Please note that all values here are machine-learned estimates of the indicated method's results, not actual calculations or measurements. Some random noise has been added.

For substitutional C at the interface of Si(110) with an overlayer of Au (fcc) (remark: an idealized interface), the ML-predicted r2SCAN dopant segregation energy (positive if the dopant prefers the semiconductor interior to every interface site) is -0.2 eV.
What does ML-predicted r2SCAN give for the segregation energy (negative when the best interface site is more stable than a site inside the semiconductor) of a single Pt interstitial sitting between the RhGa film and the Si(111) surface (remark: an idealized interface)? -2.2 eV.
ML-predicted r2SCAN solute segregation energy (energy with the dopant at its preferred interface site less that with it in the semiconductor) for substitutional Al on the Si site where Nb3In (relaxed from COD 1538629) meets Si(111) (remark: an idealized interface): -1.1 eV.
If you need the best-site segregation energy for Zn on the Si sublattice at the Pt2Sn3 (relaxed from COD 1522860)/Si(001) interface (remark: an idealized interface), ML-predicted r2SCAN gives -2.1 eV.
The predicted bulk-to-interface transfer energy (dopant energy at the best interface site minus that in the semiconductor) for LaOs2 (relaxed from COD 1537874) on Si(111) with Ge at a site normally held by Si at the interface (remark: an idealized interface), using ML-predicted r2SCAN, is about -0.1 eV.
Within ML-predicted r2SCAN, the segregation energy (dopant energy at the best interface site minus that inside the semiconductor) for an interface between amorphous Ti0.6Zn0.4O1.6 and SiGe(001) containing one Cl atom in an interstitial position (remark: an idealized interface; a learned potential made the glass) comes to -4.24 eV.
